According to ML-DFT (r2SCAN), La6TaZn2 (C2/m) has an atomization energy per atom of 3.86 eV/atom.